Machine-learning estimates, not calculations

Within ML-r2SCAN+rVV10, the NaCl-type HoAs(100)/zircon-type TaBO₄(110) interface (remark: this method failed a lab check: work of separation) is found to have an interfacial work of separation of 0.86 J/m2.
the tetragonal Ta₂Ni(110)/cubic NdSe(100) interface was studied in ML-r2SCAN+rVV10, where its interfacial work of separation equals 2.65 J/m2.
AgMg(110) bonded to PtSi(111) was studied in ML-r2SCAN+rVV10 (remark: this method has passed no lab check, and failed one on pairs that react), where its interfacial work of separation equals 2.32 J/m2.
the orthorhombic ZnSiN₂(100)/orthorhombic Ca₂Ge(011) interface was studied in ML-r2SCAN+rVV10, where its interfacial work of separation equals 1.93 J/m2.
Within ML-r2SCAN+rVV10, Fm-3m Cs2ZrCl6(100) on Fd-3m Lu2Ti2O7(100) is found to have an interfacial work of separation of 0.66 J/m2.
Within ML-r2SCAN+rVV10, the cubic YZn(100)/rhombohedral Ga₂O₃(0001) interface (remark: this method failed a lab check: work of separation) is found to have an interfacial work of separation of 2.89 J/m2.
Within ML-r2SCAN+rVV10, Sb(0001) bonded to IrO₂(100) (remark: this method has passed no lab check, and failed one on pairs that react) is found to have an interfacial work of separation of 1.33 J/m2.
Within ML-r2SCAN+rVV10, the tetragonal Ti₅Te₄(110)/cubic HfRu(100) interface is found to have an interfacial work of separation of 2.47 J/m2.
Within ML-r2SCAN+rVV10, Zr(0001) on Ta2Si(112) (CuAl2 structure) (remark: this method has passed no lab check, and failed one on pairs that react) is found to have an interfacial work of separation of 4.24 J/m2.
P6/mmm TaB2(0001) on P63mc ZnO(10-10) was studied in ML-r2SCAN+rVV10 (remark: this method failed a lab check: work of separation), where its interfacial work of separation equals 3.29 J/m2.
P63/mmc Co(10-10) on P63/mmc Sr(10-11) was studied in ML-r2SCAN+rVV10, where its interfacial work of separation equals 2.49 J/m2.
Within ML-r2SCAN+rVV10, I-42d CdSiAs2(110) on Pnma AlO2H(100) is found to have an interfacial work of separation of 0.5 J/m2.